## KCrGe3SbTe5Se2 [#43]
ML-r²SCAN+rVV10 results
effective mass of holes in the c direction: 2.48 m₀

## C8H5SrNO2S [#11]
ML-r²SCAN+rVV10 results
effective mass of holes in the c direction: 3.6 m₀

## GaSiSbO6 [P42nm]
ML-r2SCAN meta-GGA results
effective mass of holes in the c direction: 1.99 m₀

## Cs3CrF6 [Pbca]
ML-r²SCAN+U results
effective mass of holes in the c direction: 49 m₀

## BaNiZnF6 [P-31c]
ML-r2SCAN meta-GGA results
effective mass of holes in the c direction: 20.2 m₀

## Na2Nb4O11 [#60]
ML-r2SCAN meta-GGA results
effective mass of holes in the c direction: 6.2 m₀

## SrLaAl3O7 [Cmm2]
ML-r2SCAN meta-GGA results
effective mass of holes in the c direction: 4.6 m₀

## Na3Li2AlSi2O8 [#64]
ML-r2SCAN meta-GGA results
effective mass of holes in the c direction: 7.1 m₀

## Li2BeGeSe4 [#82]
ML-r2SCAN meta-GGA results
effective mass of holes in the c direction: 0.58 m₀

## Ag3Ca3AlSb4 [#186]
ML-r²SCAN+rVV10 results
effective mass of holes in the c direction: 0.243 m₀

## HgMnWO6 [#149]
ML-r²SCAN+U results
effective mass of holes in the c direction: 1.33 m₀

## Ca4NiTc2O12 [#166]
ML-r²SCAN+U results
effective mass of holes in the c direction: 4.7 m₀

## La3Y2TlCr3O18 [P-1]
ML-r2SCAN meta-GGA results
effective mass of holes in the c direction: 8.7 m₀

## K6Na4Ge20O45 [#176]
ML-r2SCAN meta-GGA results
effective mass of holes in the c direction: 4.6 m₀

## Mg2PdO4 [#91]
ML-r2SCAN meta-GGA results
effective mass of holes in the c direction: 4.4 m₀

## NaInTeS [#24]
ML-r²SCAN+rVV10 results
effective mass of holes in the c direction: 0.68 m₀